Estimates for ideal, clean interfaces

HfC(100) (Fm-3m)/AlP(110) (F-43m) / surrogate r2SCAN+rVV10 (remark: this method failed a lab check: work of separation) / W_sep 1.44 J/m2